Output of a DFT surrogate for known or invented materials (not calculations).

PdCr2Te4 (Fd-3m), (110) facet / ML-r²SCAN+rVV10 / work function φ 5.07 eV